1. BaBr$_{2}$·H$_{2}$O (#62): ML-r²SCAN hole effective mass 2.00 m_e